* titanium manganese antimonide Ti2MnSb3 (P6_3/mmc, No. 194): ML-r²SCAN smallest principal value of unscreened ħω_p 2.28 eV
* ZrSbO (I4mm, No. 107): ML-r²SCAN smallest principal value of unscreened ħω_p 1.13 eV
* cobalt platinum antimonide Co3Pt4Sb4 (Immm, No. 71): ML-r²SCAN smallest principal value of unscreened ħω_p 2.72 eV
* yttrium rhodium tin oxide Y2Rh2Sn2O (I4/mmm, No. 139): ML-r²SCAN smallest principal value of unscreened ħω_p 2.50 eV
* Ir2NiPt intermetallic (I4/mmm, No. 139): ML-r²SCAN smallest principal value of unscreened ħω_p 4.95 eV
* palladium rhodium boride Pd3RhB2 (C2/m, No. 12): ML-r²SCAN smallest principal value of unscreened ħω_p 3.91 eV
* strontium silver germanide Sr2AgGe3 (Cmmm, No. 65): ML-r²SCAN smallest principal value of unscreened ħω_p 1.61 eV
* Y2HfIn2 (P4/mbm): ML-r²SCAN smallest principal value of unscreened ħω_p 2.20 eV
* iridium copper arsenide Ir6CuAs5 (Cmmm, No. 65): ML-r²SCAN smallest principal value of unscreened ħω_p 3.59 eV
* La6CoHg2 (Amm2): ML-r²SCAN smallest principal value of unscreened ħω_p 1.70 eV
* Co3In2Sn intermetallic (Cmmm, No. 65): ML-r²SCAN smallest principal value of unscreened ħω_p 4.15 eV
* SbCu2Sn4 (R-3m): ML-r²SCAN smallest principal value of unscreened ħω_p 5.79 eV
* Y3Pt2CoAl3 intermetallic (P-62m, No. 189): ML-r²SCAN smallest principal value of unscreened ħω_p 2.77 eV
* LaRuGeSi (P2_1/m, No. 11): ML-r²SCAN smallest principal value of unscreened ħω_p 2.88 eV
* Cs2Au3Bi4 intermetallic (P3m1, No. 156): ML-r²SCAN smallest principal value of unscreened ħω_p 1.19 eV
* La2Ni4ZrBi3 intermetallic (P-4m2, No. 115): ML-r²SCAN smallest principal value of unscreened ħω_p 1.48 eV
* Al2Zn6Re2Ag intermetallic (P3m1, No. 156): ML-r²SCAN smallest principal value of unscreened ħω_p 2.85 eV
* YPd2GeSi (I4mm): ML-r²SCAN smallest principal value of unscreened ħω_p 4.86 eV
* Hf3Zr2Ga3 (P63/mcm): ML-r²SCAN smallest principal value of unscreened ħω_p 2.06 eV
* PtBa5 intermetallic (Cmmm, No. 65): ML-r²SCAN smallest principal value of unscreened ħω_p 1.82 eV
* Ir3In (P21/m): ML-r²SCAN smallest principal value of unscreened ħω_p 2.85 eV
* ZnAu2Sn4 (P1): ML-r²SCAN smallest principal value of unscreened ħω_p 3.65 eV
* Cu7Ni14Ge2Ir7Pt (Cmmm): ML-r²SCAN smallest principal value of unscreened ħω_p 3.28 eV
* Sc4BiAsTe2 (R3m, No. 160): ML-r²SCAN+rVV10 smallest principal value of unscreened ħω_p 1.69 eV